1. Ga8Pd3Y3 (#71): ML-r²SCAN plasma frequency 3.13 eV
2. CoSi2(111) contact to 1L-Bi2Se3: ML-r2SCAN+rVV10 unrelaxed work of separation 0.40 J/m²